| compound | functional | remark | eWF [eV] |
|---|---|---|---|
| crystalline Sc3Ir on amorphous HfO2 with 7 O/nm² between them | ML-r2SCAN | a learned potential made the glass; this method failed a lab check | 3.41 |